Machine-learning estimates, not calculations

P6/mmm AlB2(0001) on Fm-3m HgPo(100); ML-predicted r²SCAN+rVV10; work of separation 1.38 J/m²
cubic NaCl(110) deposited on tetragonal AgAlS2(103); ML-predicted r²SCAN+rVV10; work of separation 0.5 J/m²
Pnma Pt3Ge2(101) on R-3m RbHoO2(10-14); ML-predicted r²SCAN+rVV10 (remark: this method failed a lab check: work of separation); work of separation 0.94 J/m²
hexagonal Tm(0001) deposited on trigonal Ta2C(0001); ML-predicted r²SCAN+rVV10; work of separation 3.63 J/m²
hexagonal WB2(0001) deposited on rhombohedral Ti5Al2C3(0001); ML-predicted r²SCAN+rVV10; work of separation 7.04 J/m²
tetragonal ZnGa2S4(100) deposited on hexagonal GaN(11-20); ML-predicted r²SCAN+rVV10; work of separation 0.76 J/m²
I4/mmm In(001) on F-43m GaSb(100); ML-predicted r²SCAN+rVV10 (remark: this method failed a lab check: work of separation); work of separation 1 J/m²
scheelite-type CaZnF4(001) deposited on trigonal Tm2O2S(01-11); ML-predicted r²SCAN+rVV10; work of separation 1.04 J/m²
cubic TiW(100) [bcc (100)] deposited on hexagonal Tm(0001); ML-predicted r²SCAN+rVV10; work of separation 3.19 J/m²
P21/c ZnAs2(100) on Fm-3m TbN(100); ML-predicted r²SCAN+rVV10; work of separation 0.8 J/m²
P63/mmc SrCuAs(0001) on Cmc21 BaZnF4(110); ML-predicted r²SCAN+rVV10; work of separation 1.21 J/m²
Fe(110) on TiSi2(001) (C49 structure); ML-predicted r²SCAN+rVV10 (remark: this method has passed no lab check, and failed one on pairs that react); work of separation 3.96 J/m²
full-Heusler Co2FeGa(111) deposited on body-centered cubic W(110); ML-predicted r²SCAN+rVV10; work of separation 5.45 J/m²
Pt3Sn(111)/graphite-type C(0001) interface; ML-predicted r²SCAN+rVV10 (remark: this method failed its lab check); work of separation 0.44 J/m²
orthorhombic FeSe2(010) deposited on rhombohedral MgCO3(10-14); ML-predicted r²SCAN+rVV10; work of separation 0.47 J/m²
bct In(101) deposited on SiO2(101) [I-42d]; ML-predicted r²SCAN+rVV10 (remark: this method failed a lab check: work of separation); work of separation 1.57 J/m²
rhombohedral CaCN2(11-20) deposited on orthorhombic ZnSiN2(100); ML-predicted r²SCAN+rVV10; work of separation 1.35 J/m²
Re(0001)/MgF2(100) interface; ML-predicted r²SCAN+rVV10 (remark: this method failed a lab check: a work of adhesion's change between two substrates); work of separation 0.46 J/m²
hexagonal WC(10-10) deposited on spinel ZnCr2O4(110); ML-predicted r²SCAN+rVV10 (remark: this method failed a lab check: work of separation); work of separation 1.46 J/m²
face-centered cubic Pb(100) deposited on tetragonal Sr2ZnN2(001); ML-predicted r²SCAN+rVV10 (remark: this method failed a lab check: work of separation); work of separation 0.68 J/m²
tetragonal YPO4(100) deposited on hexagonal ScAl3C3(0001); ML-predicted r²SCAN+rVV10; work of separation 1.66 J/m²
B2 HoHg(111) deposited on tetragonal Hf3Te2(001); ML-predicted r²SCAN+rVV10; work of separation 1.22 J/m²
trigonal Ti6O(0001) deposited on cubic Laves phase YRh2(111); ML-predicted r²SCAN+rVV10; work of separation 3.85 J/m²
Pt(001)/Bi2O3(010) interface; ML-predicted r²SCAN+rVV10 (remark: this method failed a lab check: a work of adhesion's change between two substrates); work of separation 1.18 J/m²